Output of a DFT surrogate for real and hypothetical materials (not simulated directly).

## amorphous As39Si11S42Se8
ML-r2SCAN+D3 results
remark: a learned potential made the glass
ΔE<sub>form</sub>: -0.2 eV/atom

## GaGeAsS glass (atomic ratio Ga:Ge:As:S = 8:17:36:39)
ML-r2SCAN+D3 results
remark: a learned potential made the glass
ΔE<sub>form</sub>: -0.2 eV/atom

## AsSbSeS glass (atomic ratio As:Sb:Se:S = 9:32:50:9)
ML-r2SCAN+D3 results
remark: a learned potential made the glass
ΔE<sub>form</sub>: -0.1 eV/atom

## amorphous Si75Mg25 oxynitride with 9% N
ML-r²SCAN results
remark: a learned potential made the glass
ΔE<sub>form</sub>: -2.7 eV/atom

## Si–Al–Ti–O glass (26 at.% Si, 5.5 at.% Al, 2.7 at.% Ti and 65.8 at.% O)
ML-r²SCAN results
remark: a learned potential made the glass
ΔE<sub>form</sub>: -2.9 eV/atom

## amorphous Ti48S36Ta16 oxynitride with 34% N
ML-r²SCAN results
remark: a learned potential made the glass
ΔE<sub>form</sub>: -1.9 eV/atom

## Mg–Ti–O glass (37.6 at.% Mg, 8.3 at.% Ti and 54.1 at.% O)
ML-r²SCAN results
remark: a learned potential made the glass
ΔE<sub>form</sub>: -2.9 eV/atom

## Y–Al–Si–O glass (29.3 at.% Y, 5.1 at.% Al, 4.7 at.% Si and 60.9 at.% O)
ML-r²SCAN results
remark: a learned potential made the glass
ΔE<sub>form</sub>: -3.5 eV/atom

## SiSbTeS glass (atomic ratio Si:Sb:Te:S = 9:36:46:9)
ML-r2SCAN+D3 results
remark: a learned potential made the glass
ΔE<sub>form</sub>: 0.0 eV/atom

## amorphous Si53Ca34Ti13 oxide
ML-r²SCAN results
remark: a learned potential made the glass
ΔE<sub>form</sub>: -3.1 eV/atom

## Si–Y–O–N glass (27.4 at.% Si, 11.7 at.% Y, 37.7 at.% O and 23.1 at.% N)
ML-r²SCAN results
remark: a learned potential made the glass
ΔE<sub>form</sub>: -2.4 eV/atom

## AlGeAsTeSe glass (atomic ratio Al:Ge:As:Te:Se = 9:16:21:18:36)
ML-r2SCAN+D3 results
remark: a learned potential made the glass
ΔE<sub>form</sub>: -0.2 eV/atom

## amorphous Si31Sb13Te56
ML-r2SCAN+D3 results
remark: a learned potential made the glass
ΔE<sub>form</sub>: 0.0 eV/atom

## amorphous As27Ge24S49
ML-r2SCAN+D3 results
remark: a learned potential made the glass
ΔE<sub>form</sub>: -0.1 eV/atom

## amorphous Al53Si47 oxynitride with 34% N
ML-r²SCAN results
remark: a learned potential made the glass
ΔE<sub>form</sub>: -2.3 eV/atom

## Si–Al–O–N glass (32.8 at.% Si, 4.1 at.% Al, 46.1 at.% O and 17.1 at.% N)
ML-r²SCAN results
remark: a learned potential made the glass
ΔE<sub>form</sub>: -2.3 eV/atom

## GaGeSe glass (atomic ratio Ga:Ge:Se = 11:12:77)
ML-r2SCAN+D3 results
remark: a learned potential made the glass
ΔE<sub>form</sub>: -0.2 eV/atom

## GeSbTeS glass (atomic ratio Ge:Sb:Te:S = 42:20:27:11)
ML-r2SCAN+D3 results
remark: a learned potential made the glass
ΔE<sub>form</sub>: 0.0 eV/atom

## Si–Ta–Sc–O glass (21.8 at.% Si, 9 at.% Ta, 1.3 at.% Sc and 67.9 at.% O)
ML-r²SCAN results
remark: a learned potential made the glass
ΔE<sub>form</sub>: -3.0 eV/atom

## Ge–Y–O glass (25.8 at.% Ge, 9.1 at.% Y and 65.2 at.% O)
ML-r²SCAN results
remark: a learned potential made the glass
ΔE<sub>form</sub>: -2.5 eV/atom

## amorphous Si52Al48 oxynitride with 26% N
ML-r²SCAN results
remark: a learned potential made the glass
ΔE<sub>form</sub>: -2.5 eV/atom

## amorphous Ge11Sb9Te49Se31
ML-r2SCAN+D3 results
remark: a learned potential made the glass
ΔE<sub>form</sub>: 0.0 eV/atom

## Sc–Ta–Si–O glass (14.5 at.% Sc, 11.8 at.% Ta, 7.4 at.% Si and 66.2 at.% O)
ML-r²SCAN results
remark: a learned potential made the glass
ΔE<sub>form</sub>: -3.2 eV/atom

## Ta–Si–Al–Y–O glass (11.4 at.% Ta, 10.4 at.% Si, 7 at.% Al, 4.7 at.% Y and 66.6 at.% O)
ML-r²SCAN results
remark: a learned potential made the glass
ΔE<sub>form</sub>: -3.1 eV/atom